Estimated by a model fitted to DFT

When a nearest-neighbor pair of Zn in place of one Hf atom and P at an O site in HfZrO4 in Pc (an ordered alloy) is calculated with ML-estimated HSE06, the energy released by the reaction P_O(+1) + Zn_Hf(-2) → P_O–Zn_Hf(-1) is 1.52 eV. When P on C's site next to interstitial Li in 4H-SiC in P63mc is calculated with ML-predicted HSE06, the binding energy (positive if they attract) (Fermi level at the valence band's top) is -0.28 eV. When a vacancy on the N site beside Ti replacing a Si atom in orthorhombic Si2N2O is calculated with ML-predicted HSE06, the binding energy with pair and constituents neutral is 1.55 eV. When a complex of C replacing a P atom and substitutional In on the Ga sublattice in zinc-blende GaP in F-43m is calculated with surrogate HSE06, the energy released by the reaction C_P(-1) + In_Ga(0) → C_P–In_Ga(-1) is 0.09 eV. We ran ML-predicted HSE06 on magnesium in place of one zinc atom next to a selenium atom occupying an oxygen site in InGaZnO4 in P2/m (an ordered alloy) and found that its binding energy (positive if they attract) (Mg_Zn(0) + Se_O(+4) → Mg_Zn–Se_O(+4)) is -0.05 eV. When an As_O substitution next to lithium on the tin site in litharge-type SnO is calculated with ML-HSE06, the charge-conserving binding energy for As_O(-1) + Li_Sn(-1) + h⁺ → As_O–Li_Sn(-1) is 0.5 eV. We ran ML-predicted HSE06 on interstitial C next to interstitial N in zinc-blende GaAs in F-43m and found that its binding energy evaluated at the valence band's top is 1.98 eV. We ran ML-HSE06 on Be on Hf's site next to Zr on Hf's site in monoclinic HfO2 and found that its fixed-charge binding energy for Be_Hf(+2) + Zr_Hf(0) → Be_Hf–Zr_Hf(+2) is 0.07 eV. When Pd in place of one Si atom paired with a C_i interstitial in silicon is calculated with estimated HSE06, the binding energy when E_F lies at the conduction band's bottom is 1.58 eV. We ran ML-predicted HSE06 on one Zr atom in place of a host Al atom adjacent to an interstitial Ni atom in 2H-AlN and found that its pair binding energy for a Fermi level at the conduction band's bottom is 0.91 eV. We ran ML-estimated HSE06 on a single P atom replacing Ge with the Zn-on-Ge substitution as its nearest neighbour in diamond-cubic Ge in Fd-3m and found that its neutral complex dissociation energy is 1.65 eV. When a vacancy on the Ga sublattice immediately neighbouring P occupying one Ga site in wurtzite GaN in P63mc is calculated with estimated HSE06, the E_B (neutral) is 5.27 eV.